Crystal & Symmetry & Case & Theory & Formation energy E$_{f}$ [eV] \\
\hline
C$_{14}$H$_{11}$KO$_{4}$ & C2/c & neutral oxygen vacancy, O-rich & ML-r²SCAN & 3.84 \\